amorphous 71.1SnO₂·20.5Al₂O₃·8.4TiO₂
functional: ML-DFT-r2SCAN
remark: a learned potential made the glass
energy of formation per atom: -2.3 eV atom⁻¹

amorphous As20S80
functional: ML-r2SCAN+D3
remark: a learned potential made the glass
energy of formation per atom: 0.0 eV atom⁻¹

a-Si₀.₅₆Mg₀.₄₄O₀.₉₁₄N₀.₄₃
functional: ML-DFT-r2SCAN
remark: a learned potential made the glass
energy of formation per atom: -2.3 eV atom⁻¹

a-Ge₁₄Sb₁₇S₆₉ (at.%)
functional: ML-r2SCAN+D3
remark: a learned potential made the glass
energy of formation per atom: -0.2 eV atom⁻¹